Estimates, from a fitted model

# ML-estimated band gap [electron-volts]; ML-estimated characteristic Debye temperature [K]; ML-estimated thermal conductivity [W/(m K)]; ML-estimated highest phonon frequency [cm⁻¹]; ML-estimated formation enthalpy per atom [eV/atom]
InSiAgTe<sub>4</sub> 1.33 169 0.89 350 -0.26
Rb<sub>2</sub>NiAg<sub>2</sub>Te<sub>3</sub> 0.83 128 0.467 210 -0.53
Fe1.8Ga0.2O3 2.26 571 7.7 690 -1.8
SmZrAgO<sub>4</sub> 3.62 354 1.80 690 -3.0
Hg<sub>0.98</sub>Mg<sub>0.02</sub>Te 0.14 137 1.41 160 -0.18
Ag<sub>0.2502</sub>Cu<sub>0.7507</sub>Ga<sub>4.386</sub>Se<sub>8.613</sub> 1.63 236 2.02 280 -0.66
Y1.6Sc0.4Te5O13 3.84 299 1.28 810 -1.9
Mo<sub>0.96</sub>Pd<sub>0.04</sub>S<sub>2</sub> 1.76 308 66 470 -0.9
Ba<sub>3</sub>Ti<sub>2</sub>O<sub>5</sub>F<sub>4</sub> 3.60 340 1.89 740 -3.7
KSc(TeO<sub>3</sub>)<sub>2</sub> 4.06 281 1.57 780 -2.0
I4<sub>1</sub>/amd EuV<sub>2</sub>PrO<sub>8</sub> 2.91 379 4.44 910 -3.1
RbTm2KS4 3.91 278 2.76 280 -2.1
(NH<sub>4</sub>)<sub>2</sub>PdBr<sub>4</sub> 1.89 189 1.59 2700 -0.51
ICl<sub>2.95</sub>Br<sub>0.05</sub> 2.19 132 0.86 360 -0.30
Rb0.3Cs0.7TiPO5 3.34 453 1.87 1200 -2.9
BaScSn<sub>4</sub>N<sub>7</sub> 2.06 439 5.8 740 -0.49
Cu<sub>3</sub>LiSn<sub>1.8</sub>Gd<sub>0.2</sub>O<sub>6</sub> 2.36 378 3.03 770 -1.5
CsI0.3Br0.7 6.43 139 0.78 83 -2.0
ZnPbC<sub>6</sub>S<sub>2</sub>N<sub>8</sub> 4.04 211 1.95 2400 0.26
Ag2SnHgSe3.6S0.4 0.87 151 0.329 310 -0.26
P6<sub>3</sub>mc Zn<sub>0.95</sub>Fe<sub>0.05</sub>S 3.44 338 8.2 340 -1.0
RbAlHg<sub>2</sub>I<sub>2</sub>O<sub>3</sub> 3.42 141 0.75 840 -1.5
La<sub>4</sub>Ru<sub>3</sub>S<sub>6</sub>O<sub>6</sub> 0.66 324 2.22 590 -2.2
Ba<sub>3</sub>Nb<sub>3</sub>RhO<sub>12</sub> 2.19 380 1.35 860 -2.9